Values estimated by a neural network for known or invented materials (not simulated directly).

Task: estimate the ML-r2SCAN+rVV10 with HSE06 band edges result for NiAl(110) in contact with ZrO2-terminated BaZrO3(001).
Answer: Schottky barrier to the conduction band 1.47 eV

Task: estimate the ML-r2SCAN+rVV10 with HSE06 band edges result for Os(0001) in contact with LaGaO3(100).
Answer: Schottky barrier to the conduction band 2.22 eV

Q: What does ML-r2SCAN+rVV10 with HSE06 band edges give for Pd(001) in contact with diamond-type C(111)?
A: The Schottky barrier to the conduction band is 3.92 eV.

Task: estimate the ML-r2SCAN+rVV10 with HSE06 band edges result for Au(111) in contact with BaO(001).
Answer: Schottky barrier to the conduction band 2.56 eV

Task: estimate the ML-r2SCAN+rVV10 with HSE06 band edges result for In(101) on Y2Si2O7(111) (thortveitite structure).
Answer: Schottky barrier to the conduction band 2.27 eV

Task: estimate the ML-r2SCAN+rVV10 with HSE06 band edges result for V(110) in contact with SnO2(110).
Answer: Schottky barrier to the conduction band -0.49 eV

Task: estimate the ML-r2SCAN+rVV10 with HSE06 band edges result for CuZn(110) on LaOCl(001) (matlockite structure).
Answer: Schottky barrier to the conduction band 2.13 eV

Task: estimate the ML-r2SCAN+rVV10 with HSE06 band edges result for Ag(111) in contact with SnO2(100).
Answer: Schottky barrier to the conduction band -0.56 eV